| Crystal | Method | Remark | Separation work [J/m^2] |
|---|---|---|---|
| TaC (001)–Sc (0001) interface | ML-r²SCAN+rVV10 | this method failed a lab check | 3.35 |
| Co(0001) on TiSi2(001) (C54 structure) | ML-r²SCAN+rVV10 | this method failed a lab check | 4.10 |
| LiAlO2 (100)–Ga (010) interface | ML-r²SCAN+rVV10 | this method failed a lab check | 0.32 |
| MgWO4 (−111)–CuAu (101) interface | ML-r²SCAN+rVV10 | this method failed a lab check | 0.63 |
| brookite-structured TiO2 (110)–Sb (0001) interface | ML-r²SCAN+rVV10 | this method failed a lab check | 0.32 |
| Rh(111) on Ti-ended Ti5Si3(10−11) (Mn5Si3 structure) | ML-r²SCAN+rVV10 | this method failed a lab check | 5.20 |
| CeO2 (111)–Re (0001) interface | ML-r²SCAN+rVV10 | this method failed a lab check | 2.03 |
| Zr(0001) on OsO2(101) (rutile structure) | ML-r²SCAN+rVV10 | this method failed a lab check | 5.73 |